Estimated by a model fitted to DFT

- 4H-silicon carbide (P63mc), Zn hopping between interstitial positions, charge state +1: ML-estimated HSE migration barrier 1.11 eV
- alpha-quartz SiO2 (P3221), Mg on Si's site next to Zn on Si's site: estimated HSE (remark: shallow levels aren't counted) E(0/-1) - E_VBM 2.31 eV
- rutile SnO2 (P42/mnm), Ca on Sn's site next to S on O's site: ML-estimated HSE (remark: shallow levels aren't counted) E(+2/0) - E_VBM 1.79 eV
- aluminum nitride, pair made of a C interstitial defect and interstitial N (C_i–N_i): estimated HSE E_b (> 0 is attractive) for n-type limit, E_F = E_c -0.87 eV